At the ML-HSE06+D3 level, Sr2TeI2 (R-3m) shows a predicted energy gap of 3.5 eV.